Estimates, from a fitted model

Each compound, then its ML-estimated room-temperature thermal conductivity [W/(m K)]
Zn₁.₂₉Co₁.₇₁O₄, 8.6
Sc0.03Al0.97N, 34.5
Mg₂Fe₁.₄₆Co₀.₅₄Bi₂, 6.2
La0.98Ce0.02Zn0.6Sb2, 7.5
Cs₃Au₂Br₈Cl₅, 0.358
TiZnS₂Se, 1.51
O0.15S0.85Zn, 5.5
PI₃O, 0.80
ErNiPb (space group F-43m), 13.9
Rb₂AlBi₂, 0.79
Hg₃Se₂S, 0.73
Eu₂Zr₂S₇, 1.33
PrAgSe₂, 0.91
Lu₃Fe₅O₁₂, 5.8
Ho2Te3 (space group P-4m2), 1.23
AlAsS4, 2.80
NaY0.8Lu0.2F4, 3.76
Cs₃SnAs₇, 0.72
BaGa₂SiSe₆, 0.65
trigonal Lu₂O₂CN₂ (space group P3̄m1, trigonal), 5.8
orthorhombic CoInO₃ (space group Pnma, orthorhombic), 6.7
As₀.₉₄Tl₀.₀₆, 1.88
Y₂SF₄, 2.86
Ba₁.₆₆Na₁.₃₄CdSb₂, 0.77